Machine-learning estimates, not calculations

* ceria (CeO₂) (space group Fm-3m), Ba incorporated on the Ce sublattice paired with Ta incorporated on the Ce sublattice (BaCe–TaCe): surrogate HSE06 hybrid DFT (remark: shallow levels aren't counted) E(2+/+) - E_VBM 0.4 eV
* diamond-cubic Ge (space group Fd-3m), Au on Ge's site next to Cl on Ge's site: surrogate HSE06 hybrid DFT (remark: shallow levels aren't counted) E(0/-) - E_VBM 0.68 eV
* aluminum arsenide AlAs, Cl incorporated on the As sublattice paired with the Al vacancy (ClAs–VAl): ML-predicted HSE06 hybrid DFT (remark: shallow levels aren't counted) E(0/-) - E_VBM 0.85 eV
* monoclinic HfO₂, Li at an interstitial site paired with Li at an interstitial site (Liᵢ–Liᵢ): ML-HSE06 hybrid DFT (remark: shallow levels aren't counted) E(2+/0) - E_VBM 4.99 eV
* bixbyite In₂O₃ (space group Ia-3), Br incorporated on the O sublattice paired with Zr incorporated on the In sublattice (BrO–ZrIn): estimated HSE06 hybrid DFT (remark: shallow levels aren't counted) E(4+/2+) - E_VBM 0.1 eV
* ordered Hf₀.₅Zr₀.₅O₂ (space group Pc), N incorporated on the O sublattice paired with Sc incorporated on the Zr sublattice (NO–ScZr), modeled as an ordered alloy: ML-HSE06 hybrid DFT (remark: shallow levels aren't counted) E(4+/3+) - E_VBM 1.25 eV
* zinc-blende ZnSe (space group F-43m), Sb on Zn's site next to interstitial K: surrogate HSE06 hybrid DFT (remark: shallow levels aren't counted) E(2+/0) - E_VBM 1.55 eV
* 4H-SiC (space group P6₃mc), Mg incorporated on the C sublattice paired with K at an interstitial site (Mg_C–Kᵢ): surrogate HSE06 hybrid DFT (remark: shallow levels aren't counted) E(0/-) - E_VBM 1.53 eV